Machine-learned estimates follow: all values approximate what the named method would give, and none is a calculation or measurement. Some random noise has been added.

The estimated HSE06 interstitial-to-cluster binding energy for a monovacancy with one Zn substituted in its first shell in diamond cubic Si (Fd-3m) with a single Ni interstitial attached (remark: all defects neutral) is 3.14 eV.
For Ag_i–Co_Ge in zincblende Si0.5Ge0.5 (an ordered alloy), the estimated HSE06 pair binding energy (neutral pair from neutral constituents, isolated defects minus complex) is 1.7 eV.
The incremental interstitial binding energy obtained with estimated HSE06 for an interstitial Li atom attached to a vacancy with four N on neighbouring lattice sites in diamond-cubic Ge (Fd-3m) (remark: all defects neutral) is 1.7 eV.
Going by estimated HSE06, the pairing energy (energy cost of separating the pair) for neutral pair from neutral constituents for a nearest-neighbor Sb_{Ge}–Nbᵢ pair in zinc blende SiGe (#216, ordered alloy structure) should be 0.1 eV.
